Estimates, from a fitted model

# ML-estimated elastic constant C11 [GPa]; ML-estimated Young's modulus [gigapascals]
Pd2NbGa (Fm-3m): 190 106
Sn₀.₄₈Al₀.₅₂O₂: 330 298
Ta₀.₈₉W₀.₁₁ (#229): 290 206
Ag₀.₉₇Dy₀.₀₃: 130 84
CsTa₆O₁₄F₃: 270 165
ordered CaSn₀.₂₅Ge₀.₇₅: 90 76
Al₀.₇₇Er₃.₂₃ (#221): 80 72
Fe₀.₇Ru₀.₃: 290 284
P₀.₈₇S₀.₁₃: 90 43.4
CsCdF₂.₉S₀.₁: 100 64
K₂Zn₃Sb₂F₁₄: 77 47.0
Mo3Sb3.1Te3.9: 140 114
TmO: 330 220
InBAsP: 160 132
SiCu₂S₄ (#148): 90 59
ZrNbAs (#229): 260 224